Crystal & Symmetry & Method & Result \\
\hline
1L PtTe$_2$ supported on ZrN(100) & - & ML-r2SCAN+rVV10 & unrelaxed work of separation W$_{sep}$ 1.38 J m-2 \\
Mg22RuSe7O46 & P-1 & ML-PBEsol+U & static dielectric constant κ 11.4 \\